Output of a DFT surrogate (not simulated directly):

ML-DFT-r2SCAN run on AlTl/a-HfSiO4 stack (remark: a learned potential made the glass) finished: unrelaxed interfacial separation energy per unit area = 0.53 J m⁻²
ML-DFT-r2SCAN run on Ba3Ti on amorphous HfO2 (remark: a learned potential made the glass) finished: unrelaxed interfacial separation energy per unit area = 2.66 J m⁻²
ML-DFT-r2SCAN run on Pd3V/a-Al2O3 stack (remark: a learned potential made the glass) finished: unrelaxed interfacial separation energy per unit area = 1.26 J m⁻²
ML-DFT-r2SCAN run on crystalline Mo3W/a-ZrO2 stack, with 4.5 O/nm² at the interface (remark: a learned potential made the glass) finished: unrelaxed interfacial separation energy per unit area = 3.10 J m⁻²
ML-DFT-r2SCAN run on largely disordered IrTi on amorphous HfSiO4 with 4.5 O/nm² between them (remark: a learned potential made the glass) finished: unrelaxed interfacial separation energy per unit area = 2.52 J m⁻²
ML-DFT-r2SCAN run on Mo3Ca/a-HfSiO4 stack, with 2 O/nm² at the interface (remark: a learned potential made the glass) finished: unrelaxed interfacial separation energy per unit area = 2.18 J m⁻²
ML-DFT-r2SCAN run on Cr3Al/a-ZrO2 stack (remark: a learned potential made the glass) finished: unrelaxed interfacial separation energy per unit area = 2.52 J m⁻²
ML-DFT-r2SCAN run on NbW/a-HfO2 stack, with 2 O/nm² at the interface (remark: a learned potential made the glass) finished: unrelaxed interfacial separation energy per unit area = 3.25 J m⁻²
ML-DFT-r2SCAN run on YMo/a-SiO2 stack (remark: a learned potential made the glass) finished: unrelaxed interfacial separation energy per unit area = 2.72 J m⁻²
ML-DFT-r2SCAN run on BeSi3/a-Al2O3 stack (remark: a learned potential made the glass) finished: unrelaxed interfacial separation energy per unit area = 2.14 J m⁻²
ML-DFT-r2SCAN run on crystalline SnTi on amorphous HfSiO4 with 7 O/nm² between them (remark: a learned potential made the glass) finished: unrelaxed interfacial separation energy per unit area = 1.86 J m⁻²
ML-DFT-r2SCAN run on Al3Tl/a-Al2O3 stack (remark: a learned potential made the glass) finished: unrelaxed interfacial separation energy per unit area = 1.15 J m⁻²
ML-DFT-r2SCAN run on La3Sn on amorphous Al2O3 (remark: a learned potential made the glass) finished: unrelaxed interfacial separation energy per unit area = 2.78 J m⁻²
ML-DFT-r2SCAN run on Y3Sr on amorphous ZrO2 (remark: a learned potential made the glass) finished: unrelaxed interfacial separation energy per unit area = 4.20 J m⁻²
ML-DFT-r2SCAN run on largely disordered LuW/a-ZrO2 stack (remark: a learned potential made the glass) finished: unrelaxed interfacial separation energy per unit area = 4.92 J m⁻²
ML-DFT-r2SCAN run on Ga3Nb on amorphous Al2O3 (remark: a learned potential made the glass) finished: unrelaxed interfacial separation energy per unit area = 0.68 J m⁻²
ML-DFT-r2SCAN run on Ta3Os/a-Al2O3 stack (remark: a learned potential made the glass) finished: unrelaxed interfacial separation energy per unit area = 3.07 J m⁻²
ML-DFT-r2SCAN run on Al3Ta/a-SiO2 stack (remark: a learned potential made the glass) finished: unrelaxed interfacial separation energy per unit area = 0.75 J m⁻²
ML-DFT-r2SCAN run on crystalline HfMoC2/a-Al2O3 stack, with 2 O/nm² at the interface (remark: a learned potential made the glass) finished: unrelaxed interfacial separation energy per unit area = 3.12 J m⁻²
ML-DFT-r2SCAN run on Lu3Mn/a-SiO2 stack (remark: a learned potential made the glass) finished: unrelaxed interfacial separation energy per unit area = 3.26 J m⁻²
ML-DFT-r2SCAN run on crystalline HfSc on amorphous HfO2 with 4.5 O/nm² between them (remark: a learned potential made the glass) finished: unrelaxed interfacial separation energy per unit area = 3.84 J m⁻²
ML-DFT-r2SCAN run on In3Mg/a-ZrO2 stack (remark: a learned potential made the glass) finished: unrelaxed interfacial separation energy per unit area = 1.21 J m⁻²
ML-DFT-r2SCAN run on SnFe/a-SiO2 stack (remark: a learned potential made the glass) finished: unrelaxed interfacial separation energy per unit area = 0.04 J m⁻²
ML-DFT-r2SCAN run on crystalline NbScN2 on amorphous ZrO2 with 2 O/nm² between them (remark: a learned potential made the glass) finished: unrelaxed interfacial separation energy per unit area = 4.06 J m⁻²